{"formula": "LiAuAl2 (01-15) surface", "sg": "R-3m", "xc": "ML-DFT (r2SCAN)", "work function [eV]": 3.8}
{"formula": "Nb8Sn10IrPt3", "sg": "P42nm", "xc": "ML-DFT (r2SCAN)", "estimated bandgap [eV]": 0.0}
{"formula": "CaZn2Ge2", "sg": "I4/mmm", "case": "Ca diffusion via vacancies, path: the easiest", "xc": "ML-r2SCAN on a learned potential's paths", "migration barrier [eV]": 1.8}
{"formula": "Pb(001) bonded to PdCoO2(01−12) (delafossite type)", "xc": "ML-r2SCAN+rVV10", "remark": "this method failed a lab check", "interfacial cleavage energy [J m⁻²]": 1.2}
{"formula": "inverse spinel nickel thioindate", "sg": "Imma", "case": "at T = 300 K", "xc": "ML-DFT (r2SCAN)", "κL (isotopically pure) [W/mK]": 8}
{"formula": "Co2RuSi (110) surface", "sg": "Fm-3m", "xc": "ML-DFT (r2SCAN)", "surface formation energy [J m⁻²]": 2.0}
{"formula": "cubic Ag(100)/cubic SrTe(100), fit 2", "xc": "ML-r2SCAN+rVV10 with HSE06 band edges", "remark": "this method failed a lab check", "Schottky barrier height for electrons [eV]": 0.7}
{"formula": "a-Si28.3Ca13.3O35.6N22.8", "xc": "ML-r2SCAN with HSE06's shift", "remark": "a learned potential made the glass; this method failed a lab check", "estimated Eg (Tauc) [eV]": 5.2}
{"formula": "4H SiC(11-20) with a monoclinic BiO2(100) overlayer", "xc": "ML-r2SCAN+rVV10 with HSE06 band edges", "valence band lineup (BiO2 measured from SiC) [eV]": -1.0}
{"formula": "CoPaO4·Cu2O", "sg": "C2/c", "xc": "ML-r2SCAN+U and HSE06", "low-frequency dielectric constant": 14}
{"formula": "Sn4H6C2SOF10", "sg": "P1", "xc": "ML-r2SCAN+rVV10", "effective mass of electrons [m_e]": 1.8}
{"formula": "AuPd3 (111) surface", "sg": "Pm-3m", "xc": "ML-DFT (r2SCAN)", "r²SCAN adsorption energy of CH3 [eV]": 0.6}
{"formula": "a-Si29.2Y6.5Mg2.7O43.1N18.5", "xc": "ML-hybrid DFT (HSE06)", "remark": "a learned potential made the glass", "estimated band gap Eg including band-tail states [eV]": 4.6}
{"formula": "single-layer HfS2 in contact with Ni(110)", "xc": "ML-r2SCAN+rVV10", "unrelaxed work of separation W_sep [J m⁻²]": 1.8}
{"formula": "SnTe2Mo2WO12", "sg": "P-1", "xc": "ML-DFT (r2SCAN)", "bulk elastic modulus [GPa]": 42}
{"formula": "a-Si30.6Ta4.7Al1.1O41.3N22.2", "xc": "an ML model of a learned potential", "volumetric mass density [g/cm^3]": 3.4}